Machine-learning estimates for possibly hypothetical materials (not calculations)

## gadolinium manganese carbide GdMnC2 (Amm2, orthorhombic)
ML-r2SCAN meta-GGA results
v_t: 3.55 km s⁻¹

## lithium strontium cadmium antimonide Li2SrCdSb2 (Pmc21, orthorhombic)
ML-r2SCAN+rVV10 and r2SCAN results
peak electromechanical coupling k² of the shear thickness mode: 3.4 %